README: all listed values are machine-learned estimates of what the stated method would give and should not be cited as calculations or measurements. Some random noise has been added.

For reference, the estimated r2SCAN relaxed work of separation for RuAl(110) bonded to WB(112) (α-MoB structure) with 1.0e15 Cl atoms per square centimetre in between (remark: not checked against measurements) is about 0.41 J/m2.
For a system consisting of Ni at an interstitial site at the interface of amorphous Y0.6B0.4O1.5 on Si(001) (remark: an idealized interface; a learned potential made the glass), the estimated r2SCAN segregation energy (best interface site versus semiconductor bulk, negative values favour pile-up) is -0.1 eV.
Note that the estimated HSE06 interstitial trapping energy (energy before capture minus energy after, neutral charge states throughout) for Li at an interstitial site trapped by the dopant-decorated vacancy S4V in Si (Fd-3m) is about 1.2 eV.
The estimated HSE06 functional places the neutral-pair binding energy (positive when the pair is more stable than its separate neutral parts) for one Te atom in place of a host Si atom as a nearest neighbour of one F atom in place of a host Si atom in Si at about 2.38 eV.
Density functional theory with estimated r2SCAN puts the solute segregation energy (energy with the dopant at its preferred interface site less that with it in the semiconductor) for a single S interstitial at the interface of Si(110) with an overlayer of W (remark: an idealized interface) at -1.98 eV.
This section concerns bixbyite In2O3 with Zr on the In sublattice sitting right next to substitutional N on the O site, whose pair stabilization energy (energy saved by combining two neutral defects into a neutral complex) in estimated HSE06 is 2.01 eV.
Question: For monolayer MoSe2 with one Ag atom in place of a host Mo atom sitting right next to Ag occupying one Mo site (remark: all defects neutral), what is the pairwise binding energy in estimated HSE06? Answer: 1.1 eV.
Turning to Bi substituting for N directly beside substitutional Si on the Al site in AlN, the estimated HSE06 pair stabilization energy (energy saved by combining two neutral defects into a neutral complex) amounts to 0.4 eV.
If estimated r2SCAN is used for the PdAs2/Si(001) heterointerface hosting a substitutional Sb atom (remark: an idealized interface), the resulting interfacial segregation energy is -0.80 eV.
According to estimated r2SCAN, the segregation energy (final minus initial energy as the dopant leaves the semiconductor interior for the best interface site) for substitutional Al on the Ge site where Yb (fcc) meets Ge(110) (remark: an idealized interface) equals -1.2 eV.
With exchange and correlation described by estimated HSE06, the defect binding energy (pair and separate parts all uncharged, positive means bound) for Si with Ta on the Si sublattice sitting right next to one vanadium atom in an interstitial position is 1.9 eV.
With exchange and correlation described by estimated HSE06, the total vacancy-dopant binding energy for a vacant site bordered by two Ge and two C in substitutional positions in silicon (remark: all defects neutral) is about 1.9 eV.
The estimated HSE06 result for the defect-pair binding energy (all species neutral, positive for attraction) of a complex of a substitutional Zn atom and P occupying one Ge site at nearest-neighbour separation in Ge is 1.6 eV.
Here the pair binding energy (energy of the isolated neutral defects minus that of the neutral pair) for N at an interstitial site and one Te atom in place of a host Se atom in adjacent positions in the ZnSe (F-43m) lattice is given by estimated HSE06 as 0.59 eV.
